ML-r²SCAN+rVV10 gives melt-quenched amorphous zinc tantalum scandium oxide (Ta/(Zn+Ta+Sc) = 0.04, Sc/(Zn+Ta+Sc) = 0.04) (remark: a learned potential made the glass) a mass density (ρ) of 5.7 g cm⁻³.